Machine-learning estimates, not calculations

formula; method; remark; work of separation [J m⁻²]
Pm (0001)/Ni2B (211); ML-predicted r2SCAN+rVV10; -; 3.72
Au (111)/LaRh2 (100); ML-predicted r2SCAN+rVV10; -; 2.83
Ce (001)/Nb2C (01−11); ML-predicted r2SCAN+rVV10; this method has passed no lab check, and failed one on pairs that react; 3
SrMg2Bi2 (10-11)/HfGeO4 (103); ML-predicted r2SCAN+rVV10; -; 1.84
P63/mmc Ti2InN(0001) on P42/mnm MnO2(101); ML-predicted r2SCAN+rVV10; this method failed a lab check: work of separation; 6.58
Al (110)/CdSiAs2 (110); ML-predicted r2SCAN+rVV10; this method failed a lab check: work of separation; 1.05
CuAl (11-2)/SrH2 (011); ML-predicted r2SCAN+rVV10; this method failed a lab check: work of separation; 1.64
PdCoO2 (01-15)/rhombohedral InSe (0001); ML-predicted r2SCAN+rVV10; this method failed a lab check: work of separation; 1.11
NbPd3 (112)/TiO2 (101) [I4_1/amd]; ML-predicted r2SCAN+rVV10; this method failed a lab check: work of separation; 1.38
PtF4 (010)/Ar (111); ML-predicted r2SCAN+rVV10; -; 0.22
Pm-3m MgAg(111) on I4/mmm In(101); ML-predicted r2SCAN+rVV10; -; 1.58
Cmc21 MoP2(010) on P63/mmc Ti3AlC2(0001); ML-predicted r2SCAN+rVV10; -; 3.72
Fm-3m Rh(111) on I41/amd YSi2(103); ML-predicted r2SCAN+rVV10; -; 4.04
CaF2 (110)/LaSeF (10-10); ML-predicted r2SCAN+rVV10; -; 0.68
Ir3Si4 (100)/LiBr (110); ML-predicted r2SCAN+rVV10; this method failed a lab check: work of separation; 0.5
TiTe2 (0001)/Ni3Sn4 (001); ML-predicted r2SCAN+rVV10; -; 0.79